Approximate values: calculated results with some random noise added.

The valence band offset ΔEv (positive if lower in MgTe) obtained with approximate HSE06+SOC for Cd0.9375Zn0.0625Te/MgTe on a (001) MgTe substrate is about 0.9 eV.
If approximate r²SCAN is used for the (Al_{Si}–P_{Si}) defect complex in disilicon dinitride oxide (Cmc2_1), the resulting trap level Et − Ev (0/-2) is 4.68 eV.
We report the approximate HSE06+SOC electron barrier height shift for the phosphorus dopant replacing silicon at film site 1, next to 1 Ni and 3 Si atoms, in sample 3 of an amorphous Ni0.50Si0.50 contact to silicon as -0.16 eV.
If approximate HSE06+SOC is used for a-Ti0.50Si0.50/Si contact sample 4 with interstitial Sn in the film (site 2, neighbors: 1 Ti, 6 Si), the resulting electron barrier height shift is 0.38 eV.
For the (S_{O}–S_{O}) defect complex in low quartz (silicon dioxide), the approximate r²SCAN Eb (isolated defects minus complex) for S_{O}^{0} + S_{O}^{0} ⇌ (S_{O}-S_{O})^{0} is about -0.17 eV.
Approximate r2SCAN+rVV10 with HSE06 band edges predicts the conduction band offset ΔEc (positive if lower in KH) for P21/c NdS2(100) on Fm-3m KH(100) (remark: 4f levels left out) to be about -2.64 eV.
Density functional theory with approximate HSE06 puts the Eb (isolated defects minus complex) for neutral defects for the (S_{Ge}–Va_{Ge}) defect complex in germanium at 2.4 eV.
For the (Ga_{Si}–H_{i}) defect complex in 4H-silicon carbide, the Eb (isolated defects minus complex) for neutral defects expected from approximate HSE06 is 2.97 eV.
With exchange and correlation described by approximate HSE06, the partition energy ΔE_part (in Ge relative to in Si) for Te in place of Ge or Si at the interface of Ge on Si(110) (1.59×10¹⁴ per cm²) is -0.1 eV.
In the approximate r²SCAN description of oxygen-vacancy-assisted migration of oxygen-site fluorine in monoclinic hafnia (+3 charge state) (remark: The guest and the vacancy have formal charges of one sign, so they may repel, and be kept together only by the definition), the highest transition state energy for dopant hopping is about 0.7 eV.
The approximate r2SCAN+rVV10 with HSE06 band edges valence band offset ΔEv (positive if lower in Bi2MgO6) for Ca3BiN(100) [Pm-3m]/Bi2MgO6(100) [P4_2/mnm] is about 2.41 eV.
